Estimates, from a fitted model

# ML-estimated melting point [kelvin]
RbAs₅Se₆, 690
W₃O₇Cl₄, 780
LaGe2, 1500
thallium(III) bromide, 430
Pt₀.₄₆Ir₀.₅₄ intermetallic, 2200
V₁₁Ni intermetallic, 1800
Fdd2 Se2SCl12, 310
NaRh, 1000
Br₃F₁₁, 230
LaIn₄Co intermetallic, 1100
Zn₁₃Ga₃ intermetallic, 560
La₃Rh₂ intermetallic, 1200
Cs2MnBr6, 750
PbCu(PS₃)₂, 960
I₂O₇, 460
Rb2Bi8O13, 1100